Estimated by a model fitted to DFT

[estimated HSE06] SiGe, ordered as zinc blende (the real alloy is random), S_Si-Sn_Si complex (remark: shallow levels aren't counted): depth of the +1/0 level below the CBM = 0.4 eV
[ML-predicted HSE06] bulk hexagonal BN, O-on-N substitution adjacent to Lu occupying one B site (remark: shallow levels aren't counted): transition level below conduction band (0/-1) = 0.53 eV
[ML-predicted HSE06] beta-Ga2O3, complex of an extra Cl atom between lattice sites and Zn at a site normally held by Ga at nearest-neighbour separation (remark: shallow levels aren't counted): transition level below conduction band (+1/0) = 3.53 eV
[ML-predicted HSE06] MgO (Fm-3m), Br on O's site next to interstitial O (remark: shallow levels aren't counted): energy of the +3/+2 transition below the conduction band bottom = 6.25 eV